Estimates for ideal, clean interfaces

* ZrC (100) (Fm-3m)/In2Si2O7 (010) (C2/m) junction: surrogate r2SCAN+rVV10 (remark: this method failed a lab check: work of separation) work of interfacial separation 1.61 J/m2
* P-4m2 Si3Ge(210) [diamond structure (310)] on Pnma BeAl2O4(100): surrogate r2SCAN+rVV10 work of interfacial separation 1.76 J/m2
* LaMg3 (111) (Fm-3m)/AlTi4N3 (0001) (P6_3/mmc) junction: surrogate r2SCAN+rVV10 work of interfacial separation 2.62 J/m2
* LaZn (110) (Pm-3m)/CoSi2 (111) (Fm-3m) junction: surrogate r2SCAN+rVV10 work of interfacial separation 2.77 J/m2